A fitted model's guesses for known or invented materials.

ML-r2SCAN+rVV10 predicts that TeSO5 (P-1, No. 2) has a density of 4.34 g/cm^3.